Estimates, from a fitted model

For each compound: ML-estimated formation enthalpy [eV/atom]; ML-estimated Debye temperature [K]; ML-estimated volume per atom V₀ [Å³/atom]; ML-estimated bulk modulus [GPa]
AsNO: -0.47 344 14.89 39.4
P2F6: -2.4 160 17.53 5.1
Zn(HS)2: -0.52 271 17.25 22.2
TlSn2Ir2Br11: -0.64 121 31.4 14.7
BiS0.6Te0.4I: -0.34 130 33.2 22.2
ScFe: -0.16 391 16.26 100
FeSi3 [Im-3]: -0.23 657 13.09 151
Cd2N6: 0.53 237 14.73 38.6
NiB2: -0.15 743 7.75 241
Ba2Zn26Cr3Ga3: -0.17 296 16.62 79
Pr2Ga3Cl3O6: -2.7 351 16.00 86
TiAg2Ge: -0.21 244 16.52 115
CeSn2O6: -2.5 454 12.89 161
CsAlH4 [Pnma]: -0.31 188 19.86 9.0
Cu7TeSe6: -0.17 211 19.40 57
Mg3PSb: -0.66 324 22.9 49.2
LaO: -3.1 357 17.13 129
NH4Ga(SO4)2 [P321]: -1.3 392 10.04 34.1
Na9Gd3Tl4CoBr24: -1.6 138 31.7 17.1
Ba3Ti2Cr3Ag6O19: -1.9 287 14.41 72
SrGeF6 (strontium hexafluorogermanate): -3.3 292 13.19 30.1
NdCoO2: -2.5 353 13.25 125
Hg3Pt: -0.09 126 20.4 85
La5O9: -3.5 381 15.78 129
Zr0.954Nb3.816Te4: -0.64 231 23.8 60
BrAl0.27Cu1.73: -0.48 186 20.0 42.9
Cs3Pb2AuBr4Cl6: -1.3 114 33.9 13.8
AgSi: 0.09 306 17.46 92
Na5Se3: -1.2 262 24.9 29.2
FeAg2GeS4: -0.42 244 21.2 62
ScSi2Co: -0.71 519 14.44 141
N7Li5: -0.24 475 10.57 29.5